Every entry in this file is a machine-learned estimate of what the listed functional would return, not a calculated or measured result. Some random noise has been added.

The segregation energy (energy change on moving the dopant from inside the semiconductor to its most stable interface site) for the nickel interstitial where Er3Si5 (AlB2 type with ordered vacancies) meets silicon(110) (remark: an idealized interface), according to estimated r²SCAN, is -2.6 eV.
Note on sulfur on a host lattice site at the interface that germanium(110) forms with molybdenum disilicide (remark: an idealized interface): dopant segregation energy with estimated r²SCAN is about -2.58 eV.
In the estimated r²SCAN description of an interface between palladium monogermanide and silicon(111) containing a single sulfur atom replacing Si (remark: an idealized interface), the interface segregation energy (referenced to the dopant inside the semiconductor, negative if the best interface site attracts it) is about -1.7 eV.
For manganese at an interstitial site at an interface site in the CuAl/silicon(111) stack (remark: an idealized interface), the dopant segregation energy (best interface site relative to the semiconductor interior, negative if the interface is preferred) expected from estimated r²SCAN is -2.5 eV.
The table lists the estimated r²SCAN interface segregation energy for an extra tungsten atom between lattice sites at the interface that SiGe(100) forms with Er5Si3 (Mn5Si3 type) (remark: an idealized interface) as -2.9 eV.
